Estimated by a model fitted to DFT

According to ML-estimated HSE06, Zn on Sn's site next to interstitial Cr in rutile SnO2 [P42/mnm] has a binding energy (positive if they attract) (Zn_Sn(-2) + Cr_i(+3) → Zn_Sn–Cr_i(+1)) of 3.71 eV. According to ML-predicted HSE06, the nearest-neighbour configuration of the Re_In substitutional defect and the Si_In substitutional defect in cubic InP [F-43m] (remark: shallow levels aren't counted) has a ε(+2/+1) referenced to the valence band edge of 0.79 eV. According to ML-estimated HSE06, Li on Ge's site next to interstitial C in quartz-type GeO2 has a pair binding energy (Li_Ge(0) + C_i(+2) → Li_Ge–C_i(+2)) of 3.79 eV. At the ML-HSE06 level, the first-neighbour pair formed by F at a site normally held by N and one W atom in place of a host B atom in cubic BN (remark: shallow levels aren't counted) shows a 0/-1 level relative to the VBM of 4.52 eV.